Machine-learning estimates, not calculations

ML-predicted r²SCAN+rVV10 gives Ni3C (11-23) (R-3c) on YbHg (110) (Pm-3m) a work of separation W_sep of 2.99 J m-2.